Surrogate-model predictions

Task: estimate the ML-predicted r2SCAN+rVV10 result for WC-type MoP (10-11) grown on hexagonal Pd2Si (10-10).
Answer: work of separation 3.31 J/m²

Task: estimate the ML-predicted r2SCAN+rVV10 result for fcc Pb (111) grown on rutile IrO2 (110).
Answer: work of separation 1.94 J/m²

Q: What does ML-predicted r2SCAN+rVV10 give for cubic LaRh2 (110) grown on cubic PdCu3 (110)?
A: The work of separation is 3.79 J/m².

Q: What does ML-predicted r2SCAN+rVV10 give for tetragonal W2B (101) grown on C49 ZrSi2 (010)?
A: The work of separation is 4.91 J/m².

Task: estimate the ML-predicted r2SCAN+rVV10 result for tetragonal LaCuOS (102) grown on rhombohedral SmSI (0001).
Answer: work of separation 0.36 J/m²

Task: estimate the ML-predicted r2SCAN+rVV10 result for perovskite SrBiO3 (10-1) grown on cubic PbSe (110).
Answer: work of separation 0.99 J/m²

Task: estimate the ML-predicted r2SCAN+rVV10 result for R-3m MoB2(01-12) on R-3m CuAlO2(01-12) (remark: this method failed a lab check: work of separation).
Answer: work of separation 1.36 J/m²

Q: What does ML-predicted r2SCAN+rVV10 give for 1T-PtTe2 (0001) grown on monoclinic As2Te3 (001) (remark: this method failed a lab check: work of separation)?
A: The work of separation is 0.34 J/m².

Task: estimate the ML-predicted r2SCAN+rVV10 result for the SiO2 (101) (α-cristobalite structure)–Hf (0001) interface (remark: this method failed a lab check: a work of adhesion's change between two substrates).
Answer: work of separation 1.28 J/m²

Task: estimate the ML-predicted r2SCAN+rVV10 result for orthorhombic FeB (110) grown on spinel ZnRh2O4 (110) (remark: this method failed a lab check: work of separation).
Answer: work of separation 3.19 J/m²

Q: What does ML-predicted r2SCAN+rVV10 give for tetragonal Ta2Ni (211) grown on monoclinic Zn2V2O7 (110) (remark: this method failed a lab check: work of separation)?
A: The work of separation is 3.19 J/m².

Q: What does ML-predicted r2SCAN+rVV10 give for pyrite-type PdAs2 (100) grown on cubic CdS (110) (remark: this method failed a lab check: work of separation)?
A: The work of separation is 0.84 J/m².

Task: estimate the ML-predicted r2SCAN+rVV10 result for rhombohedral NdAlO3 (10-14) grown on zinc-blende AlSb (110).
Answer: work of separation 1.2 J/m²

Q: What does ML-predicted r2SCAN+rVV10 give for monoclinic TaTe2 (20-1) grown on orthorhombic SiS2 (100) (remark: this method failed a lab check: work of separation)?
A: The work of separation is 0.16 J/m².

Q: What does ML-predicted r2SCAN+rVV10 give for hexagonal YCu5 (10-10) grown on rutile IrO2 (100)?
A: The work of separation is 4.26 J/m².

Task: estimate the ML-predicted r2SCAN+rVV10 result for fcc Pt (111) grown on tetragonal BaS3 (101) (remark: this method failed a lab check: work of separation).
Answer: work of separation 1.35 J/m²

Task: estimate the ML-predicted r2SCAN+rVV10 result for rhombohedral Y2C (0001) grown on rutile IrO2 (100).
Answer: work of separation 4.74 J/m²

Task: estimate the ML-predicted r2SCAN+rVV10 result for cubic YSe (100) grown on cubic InP (110) (remark: this method failed a lab check: work of separation).
Answer: work of separation 1.07 J/m²

Task: estimate the ML-predicted r2SCAN+rVV10 result for tetragonal TiAl (101) grown on cubic V3Ge (100).
Answer: work of separation 3.97 J/m²

Task: estimate the ML-predicted r2SCAN+rVV10 result for cubic Ta3Al2C (100) grown on orthorhombic Pt2Ge3 (201).
Answer: work of separation 3.35 J/m²

Q: What does ML-predicted r2SCAN+rVV10 give for trigonal Ta2C (0001) grown on tetragonal NbPd3 (112)?
A: The work of separation is 4.87 J/m².

Task: estimate the ML-predicted r2SCAN+rVV10 result for rhombohedral PdCoO2 (0001) grown on β-W (110).
Answer: work of separation 5.89 J/m²

Q: What does ML-predicted r2SCAN+rVV10 give for C15 YNi2 (111) grown on cubic Co2MnSi (111)?
A: The work of separation is 3.77 J/m².

Q: What does ML-predicted r2SCAN+rVV10 give for 1T-PdTe2 (0001) grown on cubic ZrO2 (111) (remark: this method failed a lab check: work of separation)?
A: The work of separation is 0.34 J/m².

Task: estimate the ML-predicted r2SCAN+rVV10 result for α-Ti3SiC2 (0001) grown on orthorhombic TcP3 (100) (remark: this method failed a lab check: work of separation).
Answer: work of separation 4.99 J/m²

Q: What does ML-predicted r2SCAN+rVV10 give for Fm-3m YH2(111) on Fd-3m C(111) (remark: this method failed a lab check: work of separation)?
A: The work of separation is 4.25 J/m².

Task: estimate the ML-predicted r2SCAN+rVV10 result for orthorhombic CaTi2O4 (001) grown on hexagonal TaS2 (0001).
Answer: work of separation 2.24 J/m²

Task: estimate the ML-predicted r2SCAN+rVV10 result for fcc Pt (100) grown on hexagonal Nb2AlC (0001).
Answer: work of separation 6.79 J/m²

Task: estimate the ML-predicted r2SCAN+rVV10 result for trigonal IrGe4 (0001) grown on tetragonal Hf2Ge (112).
Answer: work of separation 3.85 J/m²

Q: What does ML-predicted r2SCAN+rVV10 give for hexagonal Be (0001) grown on hexagonal YCu5 (10-10)?
A: The work of separation is 2.86 J/m².

Task: estimate the ML-predicted r2SCAN+rVV10 result for cubic Fe4N (100) grown on tetragonal CuAl2 (211).
Answer: work of separation 3.87 J/m²

Task: estimate the ML-predicted r2SCAN+rVV10 result for CsCl-type NdHg (111) grown on tetragonal MoSi2 (110).
Answer: work of separation 2.44 J/m²